TaS2 on ZnSe(001) by ML-r2SCAN with HSE06 band edges (remark: this method failed a lab check) => n-type SBH 1.57 eV